Estimated by a model fitted to DFT

Crystal & Method & Remark & W_sep [J/m^2] \\
\hline
Pm-3m HoRh(111) on Pnma SrHfO3(010) & estimated r2SCAN+rVV10 & this method failed a lab check: work of separation & 2.04 \\
hexagonal BaAg5(0001) on fcc Cu(100) & estimated r2SCAN+rVV10 & - & 2.48 \\